## (112)-oriented Ba2 Ce3 Hg3 S20 Ti3 Tl6 surface (P1̄)
ML-r²SCAN results
ionization energy: 5.41 eV

## (101̄0)-oriented Cd1 Se1 surface (P6₃mc)
ML-r²SCAN+rVV10 results
ionization energy: 5.92 eV

## LiBa2ReP4 (P21/m), (10-1) surface
ML-r²SCAN results
ionization energy: 3.28 eV

## NiFeSn2O6 (C2/c), (110) surface
ML-r²SCAN results
ionization energy: 4.59 eV

## KTi(CO3)(AsO4) (P21), (001) surface
ML-r²SCAN+rVV10 results
ionization energy: 6.51 eV

## (010)-oriented S3 Si1 Tl3 surface (P1̄)
ML-r²SCAN+rVV10 results
ionization energy: 4.73 eV

## (101̄2)-oriented Bi1 Mo2 O8 Rb1 surface (P3̄m1)
ML-r²SCAN results
ionization energy: 7.26 eV

## (110)-oriented Mg1 O5 Sn2 surface (Cmcm)
ML-r²SCAN results
ionization energy: 6.91 eV

## (010)-oriented Eu1 Nb4 O8 Sr2 Te1 surface (P2₁/m)
ML-r²SCAN results
ionization energy: 2.24 eV

## (101̄4)-oriented B2 Ca1 Ge1 O6 surface (R3̄)
ML-r²SCAN+U results
ionization energy: 7.02 eV

## (11̄0)-oriented F5 K1 Mg1 surface (P1̄)
ML-r²SCAN results
ionization energy: 8.66 eV

## (0001)-oriented Ca1 I1 O6 Tl1 surface (P312)
ML-r²SCAN results
ionization energy: 6.41 eV